According to ML-hybrid DFT (HSE06), B on Te's site in Rb2Te3 (Pnma) (remark: further charges may be stable) has a transition level ε(0/-1) measured from the VBM of 1.15 eV.
According to ML-DFT (r2SCAN), Si (110) covered by ErH2, with segregated Zn has a γ_int of 0.63 J/m2.
At the ML-r²SCAN+rVV10 level, C3H7N2CaO5 (P2_12_12_1, No. 19) shows a ΔE_f of -1.02 eV per atom.
At the ML-DFT (r2SCAN) level, Ni3Al4Ge (R3m, No. 160) shows an estimated E_g of 0.00 eV.
At the ML-DFT (r2SCAN) level, MgAuZn11(10-1) (C2/m, No. 12) shows a surface energy γ of 0.89 J/m2.
At the ML-hybrid DFT (HSE06) level, amorphous Si63Ta19Mg11Sr7 oxide (remark: a learned potential made the glass) shows an estimated band gap (tail states included) of 5.12 eV.
According to ML-r²SCAN+rVV10 with HSE06 band edges, an oxygen vacancy defect (VO) in silver tellurite (P2_1/c, No. 14) (in the growth that favours it most) (remark: further charges may be stable) has an E_form (E_F at midgap) of 1.46 eV.
According to ML-DFT (r2SCAN), Rb4AcCu2PbF13 (P-1) has a ΔE_f of -2.93 eV per atom.
At the ML-DD-RSH-CAM level, selenium replacing phosphorus (SeP) in cadmium diphosphide (I4_122, No. 98) (remark: further charges may be stable) shows a transition level ε(+1/0) measured from the VBM of 1.42 eV.
According to ML-r²SCAN with HSE06 band edges, AlSb (110) covered by ErAu (remark: this method failed a lab check; 4f levels left out) has a Schottky barrier Φ_n of 0.76 eV.
According to ML-DFT (r2SCAN), Pd2Au(001) (Immm, No. 71) has a surface energy γ of 1.51 J/m2.
At the ML-hybrid DFT (HSE06) level, Cd6PuRu12 (R-3) shows an estimated E_g of 0.00 eV.
At the ML-DFT (r2SCAN) level, B20Hf18W62 glass (remark: a learned potential made the glass; the modulus is about 15% above a fully relaxed glass's) shows an elastic modulus (E) of 218 GPa.
According to ML-r²SCAN+rVV10 with HSE06 band edges, Pm-3n Nb3Ge(100) on R-3m Sb2Te2Se(0001) (remark: this method failed a lab check) has a Schottky barrier Φ_n of -0.05 eV.
At the ML-DFT (r2SCAN) level, orthorhombic dicalcium stannide shows a ΔE_f of -0.77 eV per atom.
At the ML-r²SCAN+rVV10 level, bilayer CoSe2 (remark: this method failed a lab check) shows an ideal work of separation of 0.692 J/m2.
According to ML-r²SCAN+rVV10 with HSE06 band edges, I4/mmm Sr2ZnN2(001) on P212121 BaSiO3(001) has a band offset VBM(Sr2ZnN2) − VBM(BaSiO3) of 3.90 eV.
At the ML-DFT (r2SCAN) level, Sr3Pd (P21/c) shows an intrinsic resistivity at 300 K of 41.0 uOhm cm.
According to ML-r²SCAN+rVV10 with HSE06 band edges, monolayer ZrS2 supported on HfSiS (remark: this method failed a lab check) has a Schottky barrier Φ_n of 0.26 eV.
According to ML-DFT (r2SCAN), amorphous Sn0.51Mg0.45Nb0.04O1.57 (remark: a learned potential made the glass) has a static relative permittivity ε_r of 13.6.
At the ML-r²SCAN+U level, MnClO3 (P2_1/c, No. 14) shows an effective mass of holes of 6.8 m₀.
According to ML-DFT (r2SCAN), LiSb3F10 (P6_3, No. 173) has an effective mass of holes of 8.2 m₀.
At the ML-RPBE level, Zr3RuB4(112) (Pmmm, No. 47) shows a N adsorption energy (RPBE) of -1.76 eV.
At the ML-r²SCAN+rVV10 level, Cd (0001) with a Mn3Ga (112) overlayer (remark: this method failed a lab check) shows a work of separation W_sep of 1.74 J/m2.
According to ML-r²SCAN+rVV10 with HSE06 band edges, Fd-3m ScNi2(100) on Pm-3m ScF3(110) (remark: this method failed a lab check) has a Schottky barrier Φ_n of 1.66 eV.
According to ML-r²SCAN+rVV10, amorphous In0.76Hf0.24O1.62 (remark: a learned potential made the glass) has a formation energy per atom of -2.30 eV per atom.
At the ML-DFT (r2SCAN) level, Mg2Al2S5(0001) (P-3m1, No. 164) shows a surface energy γ of 0.05 J/m2.
According to ML-hybrid DFT (HSE06), RbTaMoO6(211) (Imma, No. 74) (from the bulk band edges) has an ionization energy of 7.95 eV.
According to ML-DFT (r2SCAN), K2LaIO6 (Fm-3m, No. 225) (temperature: 300) has a lattice contribution to the thermal conductivity at 300 K (directional average, single isotope per element, r2SCAN + BTE) of 3.5 W/(m·K).
At the ML-r²SCAN+rVV10 with HSE06 band edges level, HfS3 (001) grown on NaTmS2 (0001) (remark: 4f levels left out) shows a band offset VBM(HfS3) − VBM(NaTmS2) of -1.59 eV.
At the ML-r²SCAN with HSE06 band edges level, a nitrogen vacancy defect (VN) in Ge2ON2 (Cmc2_1, No. 36) (remark: further charges may be stable) shows a transition level ε(0/-1) measured from the VBM of 2.87 eV.
According to ML-r²SCAN+U, Tb2VFe2H2O8 (Pc, No. 7) has a ΔE_f of -2.45 eV per atom.